1. TiSe on F-terminated diamond(001): ML-r²SCAN with HSE06 band edges (remark: this method failed a lab check) φBn 0.77 eV
2. 6H-SiC(0001) contacted by La₅Si₃: ML-r²SCAN with HSE06 band edges (remark: this method failed a lab check) φBn 0.83 eV
3. CoSi2 on ZnO(10-10): ML-r²SCAN with HSE06 band edges (remark: this method failed a lab check) φBn -0.15 eV
4. AlGaN₂(0001) contacted by YTe: ML-r²SCAN with HSE06 band edges (remark: this method failed a lab check) φBn 0.86 eV
5. TiAl3 on c-BN(001): ML-r²SCAN with HSE06 band edges (remark: this method failed a lab check) φBn 2.89 eV
6. VRh on 4H-SiC(000-1): ML-r²SCAN with HSE06 band edges (remark: this method failed a lab check) φBn 1.18 eV
7. AlGaN₂(0001) contacted by LaCu₂: ML-r²SCAN with HSE06 band edges (remark: this method failed a lab check) φBn 1.07 eV
8. GaN(101̄0) contacted by Nb₃In: ML-r²SCAN with HSE06 band edges (remark: this method failed a lab check) φBn 0.89 eV